This document contains no calculations or measurements, only machine-learned estimates of what each named method would give. Some random noise has been added.

The ML-HSE06 data give the binding energy (positive if they attract) (between neutral defects) for a complex of a Zn substitutional and Fe at an interstitial site in Si as 2.0 eV.
ML-HSE06 predicts the pairing energy (positive if bound) for neutral pair from neutral constituents for the complex formed by a Si vacancy and Ag at an interstitial site (V_Si–Ag_i) in diamond cubic silicon to be 3.7 eV.
As for a cluster of one Te and one Be substituted next to a vacancy in α-germanium, the total neutral-cluster binding energy with ML-HSE06 comes out at 3.40 eV.
Q: What is the ML-HSE06 binding energy (positive if they attract) (between neutral defects) for the (N(i) + Bi(Ge)) complex in zinc blende Si0.5Ge0.5 (an ordered alloy)? A: 0.8 eV.
What does ML-HSE06 give for the pairing energy (positive = bound) for neutral defects of a pair made of silver at a substitutional site and beryllium at a substitutional site in Ge (germanium)? 0.57 eV.
Based on ML-HSE06, the interstitial trapping energy for the SbV complex in Ge with one C atom in an interstitial position attached (remark: all defects neutral) is estimated at 4.0 eV.
With ML-HSE06, the binding energy of the complex (> 0 is attractive) for neutral pair from neutral constituents for vanadium on Ge's site next to interstitial O in zinc-blende SiGe (F-43m, an ordered alloy) is 2.2 eV.
